Surrogate-model predictions

Within ML-predicted r2SCAN+rVV10, a La (111)/FeB-structured HfSi (210) stack (remark: this method has passed no lab check, and failed one on pairs that react) is found to have a work of separation of 2.39 J/m^2. P4/nmm ThOSe(001) on Pnma LaAsTe(001) was studied in ML-predicted r2SCAN+rVV10, where its work of separation equals 0.67 J/m^2. B2 TbMg (100) grown on cubic SrTl (110) was studied in ML-predicted r2SCAN+rVV10, where its work of separation equals 1.64 J/m^2. tetragonal CoPt (100) grown on tetragonal MgSiAs$_2$ (101) was studied in ML-predicted r2SCAN+rVV10 (remark: this method failed a lab check: work of separation), where its work of separation equals 2.92 J/m^2. Within ML-predicted r2SCAN+rVV10, δ-Ni$_2$Si (100) grown on cubic LaZn (110) is found to have a work of separation of 3.38 J/m^2. hexagonal Co (10$\bar{1}$0) grown on tetragonal TiAl (001) was studied in ML-predicted r2SCAN+rVV10, where its work of separation equals 4.98 J/m^2. orthorhombic CoB (001) grown on hexagonal Hf$_2$S (0001) was studied in ML-predicted r2SCAN+rVV10, where its work of separation equals 5.02 J/m^2. delafossite PtCoO$_2$ (01$\bar{1}$2) grown on tetragonal TiAl (101) was studied in ML-predicted r2SCAN+rVV10, where its work of separation equals 3.62 J/m^2.